Machine-learning estimates, not calculations

{"compound": "BiO2(100) with a SrTa2O6(100) overlayer", "method": "surrogate r²SCAN+rVV10", "ideal work of separation [J/m²]": 0.83}
{"compound": "AgBr(110) with a TaN(10-10) [P-62m] overlayer", "method": "surrogate r²SCAN+rVV10", "remark": "this method failed a lab check: work of separation", "ideal work of separation [J/m²]": 1.98}